Estimates for ideal, clean interfaces

| Formula | Functional | Remark | Result |
|---|---|---|---|
| SrCl₂(111)/CaF₂(111) interface | ML-estimated r²SCAN+rVV10 | - | separation work 0.37 J/m² |
| MnAl(001)/Si₃Ge(110) [diamond structure (100)] interface | ML-estimated r²SCAN+rVV10 | this method failed a lab check: work of separation | separation work 3.2 J/m² |
| TaN(101̄0) (P6̄m2)/CuNbO₃(110) interface | ML-estimated r²SCAN+rVV10 | this method failed a lab check: work of separation | separation work 1.54 J/m² |
| YAg(110)/PrMg₂(110) interface | ML-estimated r²SCAN+rVV10 | - | separation work 1.98 J/m² |
| Al₃Sc(111)/LaAlO₃(101̄0) interface | ML-estimated r²SCAN+rVV10 | this method failed a lab check: a work of adhesion's change between two substrates | ideal work of separation (W_sep) 1.29 J/m² |
| P42/mnm RuO2(100) on P63/mmc Sr(0001) | ML-estimated r²SCAN+rVV10 | - | separation work 3.81 J/m² |
| Ce(001) on TaN-ended Ta2N(11−21) (ε-Fe2N structure) | ML-estimated r²SCAN+rVV10 | this method has passed no lab check, and failed one on pairs that react | ideal work of separation (W_sep) 2.91 J/m² |
| SrHCl(001)/BiSe₂(100) interface | ML-estimated r²SCAN+rVV10 | - | separation work 0.38 J/m² |
| R-3c Zr3O(10-11) on Fm-3m RbBr(100) | ML-estimated r²SCAN+rVV10 | this method failed a lab check: work of separation | separation work 0.59 J/m² |
| P-62m TaN(10-10) on P21/c Pd7Se2(001) | ML-estimated r²SCAN+rVV10 | - | separation work 3.56 J/m² |
| MoSi₂(001)/TaAs(001) interface | ML-estimated r²SCAN+rVV10 | - | separation work 4.41 J/m² |
| I4/mcm Hf2Ge(112) on R-3m B6As(0001) | ML-estimated r²SCAN+rVV10 | this method failed a lab check: work of separation | separation work 3.94 J/m² |
| FePt(101)/PbS(110) interface | ML-estimated r²SCAN+rVV10 | this method failed a lab check: work of separation | separation work 1.25 J/m² |
| P(010)/AlInN₂(100) [wurtzite (11-20)] interface | ML-estimated r²SCAN+rVV10 | - | separation work 0.56 J/m² |
| P6/mmm TiB2(0001) on Pnma NiSi(001) | ML-estimated r²SCAN+rVV10 | - | separation work 4.49 J/m² |
| Ba(110)/ZrSi(210) interface | ML-estimated r²SCAN+rVV10 | this method has passed no lab check, and failed one on pairs that react | ideal work of separation (W_sep) 1.49 J/m² |
| Ag₃Sn(001)/VB₂(101̄2) interface | ML-estimated r²SCAN+rVV10 | - | separation work 2.34 J/m² |
| Ru₂B₃(101̄0)/CdGeAs₂(101) interface | ML-estimated r²SCAN+rVV10 | this method failed a lab check: work of separation | separation work 1.77 J/m² |
| Ir₃Si₄(100)/Fe₃Si(100) interface | ML-estimated r²SCAN+rVV10 | - | separation work 4.44 J/m² |
| HfB₂(101̄1)/YPt₂(110) interface | ML-estimated r²SCAN+rVV10 | - | separation work 3.45 J/m² |
| VNi₃(112)/TiIr₃(110) interface | ML-estimated r²SCAN+rVV10 | - | separation work 5.04 J/m² |
| Zn₂SnO₄(101) [spinel (111)]/MgCl₂(0001) interface | ML-estimated r²SCAN+rVV10 | - | separation work 0.38 J/m² |
| NbSb₂(001)/cubic GeTe(110) interface | ML-estimated r²SCAN+rVV10 | this method failed a lab check: work of separation | separation work 1.7 J/m² |
| Mo₂C(111)/Sr₃Ti₂O₇(001) interface | ML-estimated r²SCAN+rVV10 | this method failed a lab check: work of separation | separation work 1.4 J/m² |
| P63/mmc WS2(0001) on F-43m ZnSe(110) | ML-estimated r²SCAN+rVV10 | - | separation work 0.25 J/m² |
| Ba₂SnO₄(001)/NbRuSb(110) interface | ML-estimated r²SCAN+rVV10 | - | separation work 1.57 J/m² |
| NiSi₂(110)/GeSe(001) interface | ML-estimated r²SCAN+rVV10 | this method failed a lab check: work of separation | separation work 0.7 J/m² |
| Ti₃Al(101̄0)/IrGe(001) interface | ML-estimated r²SCAN+rVV10 | - | separation work 4.03 J/m² |
| PtSe₂(0001)/NiS(101̄1) interface | ML-estimated r²SCAN+rVV10 | - | separation work 0.31 J/m² |
| P63/mmc Ti(10-11) on Fm-3m PbSe(110) | ML-estimated r²SCAN+rVV10 | this method failed a lab check: work of separation | separation work 2.35 J/m² |
| NaBr(100)/Sr₂PdO₃(001) interface | ML-estimated r²SCAN+rVV10 | - | separation work 0.59 J/m² |
| Pt(111) on K-ended KMgF3(001) (cubic perovskite structure) | ML-estimated r²SCAN+rVV10 | this method failed a lab check: a work of adhesion's change between two substrates | ideal work of separation (W_sep) 0.38 J/m² |